Estimates from a network trained on simulations (not calculations)

[ML-DFT-HSE06] CsAcPo2 (R-3m, no. 166): predicted E_gap = 2.12 eV
[ML-DFT-r2SCAN] Ga3SbS3 (Pbam, no. 55): mh = 0.61 m_e
[ML-r2SCAN+rVV10] SnTiSe6 (Pm, no. 6): predicted E_gap = 0.06 eV
[ML-r2SCAN+rVV10 with HSE06 band edges] film of lithium telluride (110) on CaMg2Sb2 (10-11): band offset VBM(Li2Te) − VBM(CaMg2Sb2) = -1.38 eV